Estimates, from a fitted model

ML-estimated total thermal conductivity [W/m·K]:
V4Pd2WMoO18, 3.0
Li₀.₀₃InTe₂Cu₀.₄₅Ag₀.₄₇, 1.5
NaLu(MoO₄)₂, 2.8
Te₀.₇MoSe₁.₃ [P2₁/m, monoclinic], 10
KFeTe₂O₆, 1.8
Zr₀.₈₃Ti₀.₁₇CoSb, 11
PSe₄, 1.7
NbSe2Cu3S2 [P-43m], 3.0
Be₂GeSnP₄, 21
CuIr₂Te₀.₁₆S₃.₈₄, 4.5
Ag₁.₂₉Li₀.₇Te, 0.40
Bi2S3O9, 1.5
Tl₉BiO₆, 0.77
SrNi2Fe(PO4)3, 3.8
KTl₂I₃, 0.34
CaIn₂SiSe₆, 0.71